Estimates for ideal, clean interfaces

formula	method	W_sep [J m-2]
orthorhombic PbZrO3(001)/tetragonal AgIn5Se8(001) stack	ML-predicted r2SCAN+rVV10	0.69
cubic Rh(111)/tetragonal TaRu(111) stack	ML-predicted r2SCAN+rVV10	5.08